Hf2Mg4BiTe (P-4m2) was studied in ML-r2SCAN meta-GGA, where its predicted energy gap including spin-orbit interaction equals 0.00 eV.
Within ML-r²SCAN+rVV10, triclinic K6Zr3MnP2S20 (No. 2) is found to have a net spin moment of 0.001 μ_B/atom.